Machine-learning estimates, not calculations

- trigonal Sc2C(0001)/hexagonal TlInS2(0001) stack: estimated r²SCAN+rVV10 (remark: this method failed a lab check: work of separation) work of separation W_sep 0.7 J/m²
- cubic Ag(111)/rhombohedral CaPtF6(01-12) stack: estimated r²SCAN+rVV10 (remark: this method failed a lab check: work of separation) work of separation W_sep 0.8 J/m²
- cubic Ag(110)/tetragonal V8N(110) stack: estimated r²SCAN+rVV10 work of separation W_sep 3.5 J/m²
- tetragonal GeO2(110)/cubic RbAu(110) stack: estimated r²SCAN+rVV10 work of separation W_sep 0.7 J/m²
- monoclinic Ni3Sn4(100)/monoclinic GdTaO4(001) stack: estimated r²SCAN+rVV10 (remark: this method failed a lab check: work of separation) work of separation W_sep 1.2 J/m²
- tetragonal CsAgO(110)/cubic KCl(100) stack: estimated r²SCAN+rVV10 work of separation W_sep 0.3 J/m²
- triclinic HfZrO4(101) [baddeleyite (-101)]/rhombohedral AlF3(11-20) stack: estimated r²SCAN+rVV10 work of separation W_sep 2 J/m²
- orthorhombic ZnCl2(010)/cubic Si(100) stack: estimated r²SCAN+rVV10 work of separation W_sep 1.1 J/m²
- orthorhombic WTe2(001)/cubic CoSi(110) stack: estimated r²SCAN+rVV10 work of separation W_sep 0.6 J/m²
- rhombohedral ZnTiO3(0001)/orthorhombic SnS(100) stack: estimated r²SCAN+rVV10 work of separation W_sep 0.6 J/m²
- tetragonal Hf2Si(211)/hexagonal WSe2(0001) stack: estimated r²SCAN+rVV10 (remark: this method failed a lab check: work of separation) work of separation W_sep 0.8 J/m²
- rhombohedral B6P(0001)/rhombohedral Al6Ge5(10-11) stack: estimated r²SCAN+rVV10 work of separation W_sep 2.8 J/m²